1. Pn-3m SiC2N4(100) on Fm-3m CaF2(110): ML-r²SCAN+rVV10 with HSE06 band edges conduction offset (film less substrate) -1.42 eV
2. Fddd RuAl2(111) on Im-3 IrP3(110): ML-r²SCAN+rVV10 with HSE06 band edges conduction offset (film less substrate) -0.25 eV
3. CaMg2N2(0001) [P-3m1]/SrTiO3(110) [Pm-3m] heterointerface, coincidence cell 3: ML-r²SCAN+rVV10 with HSE06 band edges conduction offset (film less substrate) 2.69 eV
4. R-3m Sb2Te2Se(0001) on I41/amd In2S3(001): ML-r²SCAN+rVV10 with HSE06 band edges conduction offset (film less substrate) -0.38 eV